{"formula": "Ga2Sn2Se5", "sg": "Pna2_1, #33", "xc": "ML-r²SCAN", "predicted least direct gap slope with log volume [eV]": 2.38}
{"formula": "Sr2Pd4Bi3", "sg": "I-4m2, #119", "xc": "ML-r²SCAN", "remark": "probably metallic, and in good metals electrons carry most of the heat", "minimum lattice thermal conductivity [W/(m K)]": 0.387}
{"formula": "Ra3CrO5", "sg": "P4/mmm", "xc": "ML-r²SCAN", "largest atomic moment [μB]": 1.61}
{"formula": "ScHfZn6", "sg": "Amm2, #38", "xc": "ML-r²SCAN", "interband ε2 (1 eV)": 39.8}